Estimates, from a fitted model

Columns: ML-estimated Debye temperature Θ_D [K]; ML-estimated atomic volume [Å³]; ML-estimated formation enthalpy [eV atom⁻¹]; ML-estimated Young modulus [GPa]
I2O7: 275 14.39 -0.14 58
intermetallic EuCo2Sn2: 227 20.2 -0.36 97
intermetallic Bi2Cu: 151 24.6 0.05 50.1
Al2Te2S: 225 28.8 -0.9 42.5
YbOs2: 228 17.53 -0.23 184
LuSi2Pd5: 279 15.34 -0.9 149
yttrium chromium carbide Y2CrC3: 508 13.52 -0.51 209
Se0.27Te0.73: 153 31.2 -0.04 39.7
ruthenium nickel telluride Ru5NiTe2 (I4/mcm, tetragonal): 296 15.49 -0.08 183
BaZn2: 158 26.8 -0.21 27.8
intermetallic Dy(MnCu2)4: 332 14.07 -0.07 141
LaRh2Si2: 362 17.36 -1.1 205
Be3Al2Ge6O18: 602 12.03 -2.5 172
intermetallic Rh0.9Fe0.1: 443 13.71 -0.03 340
calcium gold copper arsenide CaAu0.14Cu0.86As: 305 20.1 -0.8 101
zirconium titanium zinc nitride ZrTiZn2N4: 498 11.88 -1.1 199
intermetallic EuNb2Pd3: 252 18.01 -0.48 141
InNi2As2: 245 16.17 -0.31 96
Be2ZrO4 (R-3): 755 9.51 -3.4 263
chromium iron tin carbide Cr1.91Fe0.09SnC: 388 12.87 -0.08 170
Bi2Rh3.5O0.1S1.9 (C2/m): 195 18.65 -0.39 90
intermetallic BaNi2Bi2: 160 24.3 -0.40 51
strontium cerium silicide SrCe2Si2: 245 28.3 -0.67 74
NbLi3HO2F7: 397 10.82 -2.7 64
LaCa0.3Ba0.7NiO4: 369 13.51 -2.7 150
SrP4H2S12 (P4/nbm, tetragonal): 229 22.1 -0.53 26.2
intermetallic Hf0.15Ta0.85: 241 18.77 -0.03 169
intermetallic ZrFe1.96Ni0.04: 430 14.79 -0.26 184
intermetallic ZrCoMg: 336 17.99 -0.22 104
YOSb: 270 20.4 -2.4 85
Li2PPt3: 226 14.48 -0.65 111
intermetallic LaCeGa3Ru: 242 21.5 -0.68 103